Machine-learning estimates, not calculations

- m-ZrO2, one Zn atom in place of a host Zr atom with P on the Zr sublattice as its nearest neighbour: ML-HSE06 binding energy associated with P_Zr(+1) + Zn_Zr(+1) → P_Zr–Zn_Zr(+2) 0.8 eV
- litharge-type SnO, Lu on Sn's site next to a vacancy of Sn: ML-predicted HSE06 (remark: shallow levels aren't counted) transition level above valence band (-1/-2) 0.25 eV
- β-Ga2O3, nearest-neighbor pair of a scandium atom occupying a gallium site and beryllium on the gallium site: ML-HSE06 (remark: shallow levels aren't counted) (+1/0) level measured from the valence band maximum 0.61 eV
- monoclinic HfO2 (P21/c), Ca_Hf-Ni_i complex: estimated HSE06 complex binding energy for total charge -1 0.97 eV
- 4H-SiC, nearest-neighbor pair of an extra, interstitial cobalt atom and chlorine in place of one carbon atom: estimated HSE06 pair binding energy at total charge 0 1.37 eV
- Ag (Fm-3m), interstitially diffusing He, fcc: ML-predicted r2SCAN migration barrier 0.18 eV
- 2H-WS2, Cu_i interstitial beside a Na_W substitution: ML-estimated HSE06 binding energy for all-neutral constituents 2.39 eV
- wurtzite ZnO, Be on Zn's site next to C on O's site: ML-HSE06 (remark: shallow levels aren't counted) +4/+2 level, VBM-referenced 0.68 eV
- aluminum nitride, complex formed by Li on the Al site and an interstitial vanadium atom: ML-estimated hybrid DFT (HSE06) (remark: shallow levels aren't counted) E(−/2−) - E_VBM 5.54 eV
- Si, vacancy-mediated vanadium diffusion on the silicon sublattice, q=0: surrogate r2SCAN meta-GGA migration barrier 1.63 eV
- HfZrO4 (Pc), S occupying one O site and the Fe-on-Zr substitution on neighbouring sites, an ordered alloy: ML-estimated HSE06 (remark: shallow levels aren't counted) E(+1/-1) − E_VBM 2.39 eV
- cubic Sc2O3 (Ia-3), S_O-Ni_i complex: ML-HSE06 equilibrium binding energy at mid-gap 0.45 eV
- SiO2, interstitially diffusing Cr carrying total charge +1, α-quartz: ML-estimated HSE06 activation energy for migration 0.34 eV
- zinc-blende ZnSe, Ag on Zn's site next to Ag on Zn's site: estimated HSE06 (remark: shallow levels aren't counted) ε(-1/-2) measured down from the conduction band edge 1.49 eV
- GaSb, interstitial La in the +1 charge state, zinc-blende: ML-estimated HSE06 activation energy for migration 1.22 eV
- crystalline InGaZnO4, with Ga and Zn ordered in rows, S substituting for O as a nearest neighbour of Ag at a site normally held by Zn: ML-HSE06 (remark: shallow levels aren't counted) (+1/-1) level measured from the valence band maximum 1.53 eV
- bixbyite Y2O3, one K atom in an interstitial position in the first coordination shell of substitutional Be on the Y site: ML-estimated HSE06 stabilization energy of the pair in Be_Y(-1) + K_i(+1) → Be_Y–K_i(0) 1.04 eV
- zinc-blende AlAs (F-43m), La_Al substitutional defect next to the Na interstitial: estimated HSE06 binding energy for E_F pinned at mid-gap 0.2 eV
- diamond-cubic Ge (Fd-3m), Zn on Ge's site next to interstitial O: ML-predicted HSE06 energy released by the reaction Zn_Ge(-2) + O_i(0) → Zn_Ge–O_i(-2) 0.03 eV
- α-Al2O3, Hf on Al's site next to interstitial Cu: estimated HSE06 stabilization energy of the pair in Hf_Al(-1) + Cu_i(-1) → Hf_Al–Cu_i(-2) 1.55 eV
- β-Si3N4, complex of Al substituting for Si and a Sn atom occupying a Si site: ML-HSE06 association energy for Al_Si(-1) + Sn_Si(-2) → Al_Si–Sn_Si(-3) -0.82 eV
- rutile SnO2, S on O's site next to Sb on Sn's site: surrogate HSE06 binding energy (positive if they attract) (S_O(+4) + Sb_Sn(+1) → S_O–Sb_Sn(+5)) -1.19 eV
- anatase TiO2, W on Ti's site next to interstitial Co: ML-HSE06 energy gain upon W_Ti(+2) + Co_i(+1) → W_Ti–Co_i(+3) -0.2 eV
- 2H-MoS2, Hf in place of one Mo atom beside a Ca_Mo substitution: ML-estimated HSE06 (remark: shallow levels aren't counted) 0/-1 level, VBM-referenced 0.16 eV
- tetragonal TiSrO3 (#140), defect pair of Ga incorporated on the Ti sublattice and a vanadium interstitial defect: ML-predicted HSE (remark: shallow levels aren't counted) transition level above valence band (+3/+2) 0.33 eV
- zircon-type HfSiO4, Sc on the Si sublattice paired with the V_O defect at nearest-neighbour distance: estimated HSE06 pair binding energy (Sc_Si(-1) + v_O(+1) → Sc_Si–v_O(0)) 1.54 eV
- bixbyite In2O3, first-neighbour pair formed by Zn occupying one In site and a single Y atom replacing In: ML-HSE06 reaction energy gain for Y_In(0) + Zn_In(-1) → Y_In–Zn_In(-1) 0.08 eV
- alpha-quartz GeO2 (P3121), interstitial Fe next to interstitial K: surrogate HSE06 (remark: shallow levels aren't counted) E(+1/-1) − E_VBM 4.82 eV
- bulk hexagonal BN, lithium substituting for boron paired with substitutional tin on the boron sublattice: ML-HSE06 (remark: shallow levels aren't counted) E(-1/-3) − E_VBM 4.99 eV
- BeO (P63mc), interstitial La diffusion, wurtzite, charge +3: surrogate r2SCAN diffusion barrier 2.83 eV
- MgO, substitutional Nb on the Mg sublattice diffusing with a Mg vacancy with charge -1, rock-salt: estimated HSE06 rate-limiting migration barrier 3.19 eV
- zircon, ZrSiO4, interstitial Be with charge +2: ML-predicted HSE06 activation energy for migration 0.39 eV